Output of a DFT surrogate for materials that may not exist

We ran ML-DFT (r2SCAN) on non-crystalline W$_3$Ge$_{31}$Te$_{36}$Se$_{30}$ (at.%) (remark: a learned potential made the glass) and found that its static dielectric constant is 16.6.
We ran ML-DFT (r2SCAN) on TiBa$_7$N$_6$ [P1] and found that its m$_h$* is 2.57 mₑ.
When Ga$_3$Ag$_2$Cu [P4/mmm] is calculated with ML-DFT-PBEsol, the estimated band gap E$_g$ is 0.00 eV.
We ran ML-DFT (r2SCAN) on SnNbTa2Al [Cm] and found that its modulus of rigidity is 73 GPa.
We ran ML-r2SCAN with HSE06 band edges on Ta2AlC on InAs(001) (remark: this method failed a lab check) and found that its φ$_{Bn}$ is -0.52 eV.
When La10Sn2Se3S9 [Pm] is calculated with ML-r2SCAN+rVV10, the bare plasma frequency ω$_{pl}$ is 1.61 eV.
When WCa$_2$SrN$_4$ [Pmn2$_1$] is calculated with ML-DFT (r2SCAN) (remark: without LO-TO splitting), the maximum zone-center phonon frequency (no LO-TO splitting) is 892 1/cm.
We ran ML-DFT (r2SCAN) on a (111)-oriented surface of In$_2$CuCa [Cmcm] and found that its surface formation energy is 0.84 J/m^2.